Surrogate-model predictions (not simulated directly)

cobalt indium silicide Co2In2Si3 (P-3m1, #164) | ML-DFT-r2SCAN | interband ε2 (3 eV) 15.1
intermetallic Zr2Pt3Ir (P6_3/mmc, #194) | ML-DFT-r2SCAN | interband ε2 (3 eV) 21.0
intermetallic HfRhYAg (I-4m2, #119) | ML-DFT-r2SCAN | interband ε2 (3 eV) 9.8
intermetallic Ca3Cu3Au (Cmcm, #63) | ML-DFT-r2SCAN | interband ε2 (3 eV) 5.02
intermetallic MgIr2Al (Fm-3m, #225) | ML-DFT-r2SCAN | interband ε2 (3 eV) 10.6
intermetallic MnSn4Rh (F-43m, #216) | ML-DFT-r2SCAN | interband ε2 (3 eV) 17.0
intermetallic AgZn6Al5 (C2/m, #12) | ML-DFT-r2SCAN | interband ε2 (3 eV) 11.6
MnSi2H2 (P31m, #157) | ML-DFT-r2SCAN | interband ε2 (3 eV) 12.5
Mg6MnAl3Ge6Ir8 (I4/mmm, #139) | ML-DFT-r2SCAN | interband ε2 (3 eV) 13.7
Zr3CoSi3Os2Rh3 (P4/mmm, #123) | ML-DFT-r2SCAN | interband ε2 (3 eV) 20.7
K2Li6Si8Mo3N4 (P-31m, #162) | ML-DFT-r2SCAN | interband ε2 (3 eV) 10.3
SiMn2Al5 (I4/mmm, #139) | ML-DFT-r2SCAN | interband ε2 (3 eV) 20.2